However they are worded, all statements below give machine-learned estimates of the named method's results, not calculations or measurements. Some random noise has been added.

The surrogate HSE06 result for the interstitial trapping energy (energy before capture minus energy after, neutral charge states throughout) of the defect in diamond cubic silicon made by adding a single Nb interstitial to a dopant-vacancy complex of composition C4V is 3.4 eV.
The complex binding energy (> 0 is attractive) for neutral pair from neutral constituents that surrogate HSE06 assigns to a vacancy of O next to Sr on Y's site in cubic Y2O3 (Ia-3) is about 4.8 eV.
Our surrogate HSE06 estimate of the neutral-state binding energy for a defect pair in ML MoTe2 with Be at a site normally held by Te next to the Cu adatom is 1.6 eV.
The surrogate HSE06 data give the binding energy (neutral defects, positive if bound) for the As_Ca-Li_i complex in calcium fluoride (CaF2) (No. 225) as 0.99 eV.
Entry for the W–vacancy complex (Wᵢ–V_B) in hexagonal BN: surrogate HSE06 pairing energy for neutral defects (energy cost of separating the pair) = 8.5 eV.
In surrogate HSE06, the binding energy (positive if they attract) (between neutral defects) associated with a cerium vacancy neighboring the tantalum interstitial (V_Ce–Taᵢ) in fluorite CeO₂ is 8.5 eV.
In the case of a substitutional Se atom at the interface that Si(110) forms with Ca (remark: an idealized interface), the dopant segregation energy from surrogate r2SCAN is -2.1 eV.
In surrogate r2SCAN, the segregation energy (dopant energy at the best interface site minus that inside the semiconductor) associated with an interstitial F atom at the boundary between Si(001) and a film of NbN (rock salt) (remark: an idealized interface) is -0.98 eV.
In the case of the Sn(100)/NbO(110) stack with 1.0e15 atoms/cm² of C between the layers (remark: this method has passed no lab check, and failed one on pairs that react), the interfacial work of separation from surrogate r²SCAN+rVV10 is about 1.5 J/m2.
The surrogate HSE06 value of the neutral-state binding energy for a single Cu adatom and an extra Pd atom on the monolayer in adjacent positions in the ML MoSe2 lattice is 1.1 eV.
